Properties predicted by machine learning for real and hypothetical materials.

When MoNi3P2 [Pmc21] is calculated with ML-DFT-r2SCAN, the free-carrier plasma frequency is 1.91 eV.
We ran ML-r2SCAN+rVV10 on BrO3RbU [P21/m, monoclinic] and found that its effective mass of electrons is 24.3 m_0.
We ran ML-DFT-r2SCAN on melt-quenched amorphous Pb39.6Nb5.9O54.4 (remark: a learned potential made the glass) and found that its zero-frequency dielectric constant is 21.1.
We ran ML-DFT-r2SCAN on a (010)-oriented surface of As6CdHfLa4O24 [Cm, monoclinic] and found that its ionisation energy is 7.04 eV.
When a Cd contact on AlN(000-1) is calculated with ML-r2SCAN with HSE06 band edges (remark: this method failed a lab check), the φBn is 3.84 eV.
We ran ML-r2SCAN with HSE06 band edges on Te_Sn in zincblende SiSn (at the chemical potential limit most favorable to the defect) (remark: further charges may be stable) and found that its formation energy with the Fermi level at midgap is 1.85 eV.
We ran ML-r2SCAN with HSE06 band edges on Ga_Sr in Ga6O14Sr5 [Cmc21, orthorhombic] (at the chemical potential limit most favorable to the defect) (remark: further charges may be stable) and found that its formation energy with the Fermi level at midgap is 1.05 eV.
We ran ML-DFT-r2SCAN on LiNPPa [P4/nmm, tetragonal] and found that its effective mass of electrons is 0.63 m_0.
We ran ML-r2SCAN+rVV10 on a RbI(100) (Fm-3m)/Cu2ZnSnS4(001) (I-4) stack, coincidence cell 2 (remark: this method failed a lab check) and found that its ideal work of separation (W_sep) is 0.42 J/m^2.
When β-Al0.5In0.5GaO3/β-Al0.75In0.25GaO3, pseudomorphic on β-Al0.5In0.25Ga1.25O3(−201) is calculated with an ML model of a dielectric-dependent hybrid + spin-orbit coupling (remark: this method failed a lab check), the VBO (β-Al0.5In0.5GaO3 relative to β-Al0.75In0.25GaO3) is 0.35 eV.
We ran ML-DFT-r2SCAN on CoGeH2La [P63/mmc, hexagonal] and found that its formation energy is -0.54 eV per atom.
We ran ML-r2SCAN+rVV10 on PtC [P1] and found that its elastic shear modulus is 77 GPa.
We ran ML-DFT-r2SCAN on In5ScZn [P4/mmm, tetragonal] and found that its predicted bandgap energy is 0.00 eV.
When As6FrKSi6 [I4/mmm, tetragonal] is calculated with ML-r2SCAN+rVV10, the predicted bandgap energy is 1.38 eV.
When Na2S3SbSeTl [P1, triclinic] is calculated with ML-DD-r2SCANH with spin-orbit coupling, the predicted bandgap energy is 2.64 eV.
When melt-quenched amorphous Si27.6Al4.1Zr2.4O66 is calculated with ML-r2SCAN with HSE06's shift (remark: a learned potential made the glass; this method failed a lab check), the predicted optical band gap (Tauc) is 6.04 eV.
We ran ML-DFT-r2SCAN on CoIrLa4 [Cmmm, orthorhombic] and found that its formation energy is -0.31 eV per atom.
We ran ML-DFT-r2SCAN on the (100) surface of Al2Se3 [I41/amd] and found that its ionisation energy is 5.88 eV.
We ran ML-DFT-r2SCAN on As2Ba4O [I4/mmm, tetragonal] and found that its isotropic average of the lattice thermal conductivity tensor at 300 K without isotopic disorder (phonon Boltzmann equation, r2SCAN meta-GGA) is 0.97 W m-1 K-1.
We ran ML-DFT-r2SCAN on Ag as a dilute alloying solute in bcc elemental ruthenium and found that its solution energy relative to the elemental solute is 1.76 eV.
When AsCa2Pt2RuSi2 [Ibam, orthorhombic] is calculated with ML-r2SCAN, quasi-harmonic to first order, the αV/3 at 300 K (r2SCAN) is 10.5 ppm/°C.
We ran ML-r2SCAN+rVV10 on an In(101) coating on LaScO3(100) (orthorhombic perovskite type) (remark: this method failed a lab check) and found that its separation work is 0.78 J/m^2.
We ran ML-DFT-r2SCAN on crystalline HfTiN2 on an a-ZrO2 substrate (remark: a learned potential made the glass; this method failed a lab check) and found that its effective work function (EWF) is 3.54 eV.
We ran ML-r2SCAN with HSE06 band edges on a RuB2 contact on H-terminated diamond(110) (remark: this method failed a lab check) and found that its φBn is 4.82 eV.